Values estimated by a neural network for known or invented materials:

CaAg2ZnF8 in P-1, no. 2; ML-r2SCAN and HSE06; static εr: 7.5
AuTaS2 in P63/mmc; ML-PBEsol+SOC; room-temperature resistivity: 42.1 uOhm cm
amorphous 67.5SiO2·25.2Al2O3·7.3Y2O3; ML-r2SCAN meta-GGA (remark: a learned potential made the glass); estimated energy gap including band tails: 4.59 eV
A15 tungsten, manganese dissolved at low concentration; ML-r2SCAN meta-GGA; enthalpy of dissolution of the solute from its elemental form: 0.48 eV
Zr4CuN2 in Cmcm, no. 63; ML-r2SCAN meta-GGA; plasma frequency: 3.13 eV
amorphous Ge18Sb16Te66; ML-r2SCAN+D3 (remark: a learned potential made the glass); estimated band gap excluding tail states: 0.92 eV
amorphous 66.1La2O3·26.1MgO·7.8P2O5; ML-r2SCAN meta-GGA (remark: a learned potential made the glass); ε(0): 23.2
Re in Cu at 450 K; ML-r2SCAN meta-GGA; free energy of solute segregation to grain boundaries: -0.27 eV